Estimates from a network trained on simulations for known or invented materials.

ML-DFT (r2SCAN) gives Sn8Ag16Be7MnS32 (I-42m) a binding energy E_pol of a hole polaron of 32 meV.
ML-r²SCAN+rVV10 and r²SCAN predicts that InMnSr2S5 (P2_1) has a binding energy E_pol of a hole polaron of 88 meV.
ML-DFT (r2SCAN) gives LiTaWO6 (P-421m) a binding energy E_pol of a hole polaron of 338 meV.
ML-DFT (r2SCAN) predicts that YGa3O6 (P42/nmc) has a binding energy E_pol of a hole polaron of 350 meV.
ML-DFT (r2SCAN) gives neodymium oxycyanamide (P-3m1) a binding energy E_pol of a hole polaron of 340 meV.
ML-DFT (r2SCAN) gives WLaNO7 (P-1) a binding energy E_pol of a hole polaron of 389 meV.
ML-r²SCAN+rVV10 and r²SCAN predicts that C11H7N (P2_1) has a binding energy E_pol of a hole polaron of 56 meV.
ML-r²SCAN+rVV10 and r²SCAN predicts that BaLa2Te4 (Pnma) has a binding energy E_pol of a hole polaron of 33 meV.
ML-DFT (r2SCAN) gives Pr4As2O4S5 (C2/c) a binding energy E_pol of a hole polaron of 134 meV.
ML-DFT (r2SCAN) gives InAuBa4O6 (Cmcm) a binding energy E_pol of a hole polaron of 175 meV.
ML-DFT (r2SCAN) predicts that KMgZnInO4 (P1) has a binding energy E_pol of a hole polaron of 301 meV.
ML-DFT (r2SCAN) predicts that Al2GeO5 (Cmc21) has a binding energy E_pol of a hole polaron of 478 meV.
ML-DFT (r2SCAN) predicts that K2MgB4N4H20 (I41/a) has a binding energy E_pol of a hole polaron of 355 meV.
ML-DFT (r2SCAN) gives TiZnAl2O6 (P2_1/c) a binding energy E_pol of a hole polaron of 302 meV.
ML-DFT (r2SCAN) predicts that BaCa3Ge2 (Pmc21) has a binding energy E_pol of a hole polaron of 14.7 meV.
ML-r²SCAN+rVV10 and r²SCAN gives CdGa2Se4 (I-4) a binding energy E_pol of a hole polaron of 27.4 meV.
ML-r²SCAN+rVV10 and r²SCAN predicts that TcSeS (P-3m1) has a binding energy E_pol of a hole polaron of 1.56 meV.
ML-DFT (r2SCAN) gives ZnV8Th4Ca3O32 (I-4) a binding energy E_pol of a hole polaron of 367 meV.
ML-DFT (r2SCAN) predicts that Al3Hf6BN12 (P2/c) has a binding energy E_pol of a hole polaron of 113 meV.
ML-r²SCAN+rVV10 and r²SCAN predicts that defect chalcopyrite zinc aluminum telluride has a binding energy E_pol of a hole polaron of 17.6 meV.
ML-DFT (r2SCAN) gives stannite copper magnesium tin sulfide a binding energy E_pol of a hole polaron of 18.4 meV.
ML-r²SCAN+rVV10 and r²SCAN gives TbCa4LiTe3S3 (Pmmm) a binding energy E_pol of a hole polaron of 50 meV.
ML-DFT (r2SCAN) predicts that Sc2SnO5 (Cmc21) has a binding energy E_pol of a hole polaron of 316 meV.
ML-r²SCAN+rVV10 and r²SCAN gives Zn2TeSe (I-42d) a binding energy E_pol of a hole polaron of 16.7 meV.
ML-DFT (r2SCAN) predicts that Ba4FrSb2P3O9 (P1) has a binding energy E_pol of a hole polaron of 139 meV.
ML-DFT (r2SCAN) gives scandium orthoniobate (I4_1/a) a binding energy E_pol of a hole polaron of 273 meV.
ML-DFT (r2SCAN) gives GaPSe2S2 (P222) a binding energy E_pol of a hole polaron of 41 meV.
ML-r²SCAN+rVV10 and r²SCAN predicts that Ca2SeS (P4/mmm) has a binding energy E_pol of a hole polaron of 67 meV.
ML-DFT (r2SCAN) predicts that Al2TeSe4 (I4/m) has a binding energy E_pol of a hole polaron of 38 meV.
ML-DFT (r2SCAN) predicts that Al2SiO5 (Cmc2_1) has a binding energy E_pol of a hole polaron of 493 meV.
ML-DFT (r2SCAN) gives ZnDy2S4 (Pnma) a binding energy E_pol of a hole polaron of 68 meV.
ML-r²SCAN+rVV10 and r²SCAN gives CaI2 (P-3m1) a binding energy E_pol of a hole polaron of 71 meV.